Sn2Pd2Al (Immm) / ML-r2SCAN meta-GGA / σ_abs/V for a small spherical nanoparticle in water at λ = 400–700 nm: 16 μm²/μm³
PdPt2Al5 (Immm) / ML-r2SCAN meta-GGA / σ_abs/V for a small spherical nanoparticle in water at λ = 400–700 nm: 22 μm²/μm³